Properties predicted by machine learning for known or invented materials (not simulated directly).

crystal, symmetry, method, density [g cm⁻³]
orthorhombic LiCa4AgAs2Po2, Pmmn, ML-HSE, 5.14